Machine-learning estimates, not calculations

Q: What does estimated r2SCAN+rVV10 give for P4/mmm SrNb4O6 (001) grown on Fm-3m SrO (100) (remark: this method failed a lab check: work of separation)?
A: The work of separation (WoS) is 0.95 J/m2.

Q: What does estimated r2SCAN+rVV10 give for I4/mmm Pt2Si (112) grown on P-62m CaAgAs (10-10) (remark: this method failed a lab check: work of separation)?
A: The work of separation (WoS) is 2.17 J/m2.

Q: What does estimated r2SCAN+rVV10 give for R-3m RbLuSe2 (11-20) grown on P43212 Cu2S (102)?
A: The work of separation (WoS) is 0.7 J/m2.

Task: estimate the estimated r2SCAN+rVV10 result for Fm-3m TbAs(100) on I4/mcm Hf2Ge(211).
Answer: work of separation (WoS) 1.83 J/m2

Q: What does estimated r2SCAN+rVV10 give for Cmcm ZrSi (010) grown on P63/mmc Ru (10-10)?
A: The work of separation (WoS) is 4.65 J/m2.

Q: What does estimated r2SCAN+rVV10 give for F-43m LuNiSb (100) grown on Pnma YCuS2 (100)?
A: The work of separation (WoS) is 1.23 J/m2.

Task: estimate the estimated r2SCAN+rVV10 result for P63/mmc Zr2N2S (0001) grown on F-43m CdSe (110).
Answer: work of separation (WoS) 0.43 J/m2

Q: What does estimated r2SCAN+rVV10 give for Cu (001) on top of GeO2 (0001) (quartz structure) (remark: this method failed a lab check: a work of adhesion's change between two substrates)?
A: The interfacial cleavage energy is 0.53 J/m2.

Q: What does estimated r2SCAN+rVV10 give for P-3m1 Zr5Te6 (11-20) grown on Fm-3m Na2Te (110) (remark: this method failed a lab check: work of separation)?
A: The work of separation (WoS) is 0.62 J/m2.

Q: What does estimated r2SCAN+rVV10 give for Fm-3m KBr (100) grown on P63/mmc GaSe (0001)?
A: The work of separation (WoS) is 0.2 J/m2.

Q: What does estimated r2SCAN+rVV10 give for P63/mmc Ti2AlN (0001) grown on Pm-3n Mo3Ge (110)?
A: The work of separation (WoS) is 4.71 J/m2.

Task: estimate the estimated r2SCAN+rVV10 result for P63/mmc Ti2GaN (0001) grown on Immm Na2PtO2 (011) (remark: this method failed a lab check: work of separation).
Answer: work of separation (WoS) 0.89 J/m2